Surrogate-model predictions

hafnium zirconate (space group Pc), S(O)–F(i) complex, an ordered alloy
functional: ML-DFT-HSE06
E_b (> 0 is attractive) for neutral pair from neutral constituents: 1.26 eV

monoclinic hafnium(IV) oxide, N(O)–Re(Hf) complex
functional: ML-estimated DFT-HSE06
E_b (> 0 is attractive) for Fermi energy at mid-gap: 1.02 eV

4H-carborundum, B(C)–Mg(C) complex
functional: ML-DFT-HSE06
E_b (> 0 is attractive) for B(C)^1- + Mg(C)^0 ⇌ (B(C)-Mg(C))^1-: 0.73 eV

monoclinic zirconium(IV) oxide, Ga(O)–Mo(Zr) complex
functional: ML-estimated DFT-HSE06
E_b (> 0 is attractive) for Ga(O)^3+ + Mo(Zr)^1+ ⇌ (Ga(O)-Mo(Zr))^4+: 0 eV

α-quartz silicon(IV) oxide, Cu(i)–H(i) complex
functional: ML-DFT-HSE06
E_b (> 0 is attractive) for Cu(i)^2+ + H(i)^1+ ⇌ (Cu(i)-H(i))^3+: -1.79 eV

hexagonal boron nitride, N(B)–Si(B) complex
functional: ML-estimated DFT-HSE06
E_b (> 0 is attractive) for neutral pair from neutral constituents: 1.08 eV

α-Al2O3 (space group R-3c), Be on Al's site next to interstitial Mn
functional: ML-predicted DFT-HSE06
E_b (> 0 is attractive) for Fermi energy at mid-gap: 1.23 eV